Surrogate-model predictions for real and hypothetical materials (not simulated directly):

ML-r²SCAN run on Pb3Mo/a-HfO2 (remark: a learned potential made the glass; this method failed a lab check) finished: gate electrode EWF = 4.1 eV
ML-r²SCAN run on Al3Ir on amorphous HfSiO4 (remark: a learned potential made the glass; this method failed a lab check) finished: gate electrode EWF = 4.0 eV
ML-r²SCAN run on Ru3Ir/a-ZrO2 (remark: a learned potential made the glass; this method failed a lab check) finished: gate electrode EWF = 4.5 eV
ML-r²SCAN run on crystalline Ti3HfN4/a-ZrO2 (remark: a learned potential made the glass; this method failed a lab check) finished: gate electrode EWF = 3.6 eV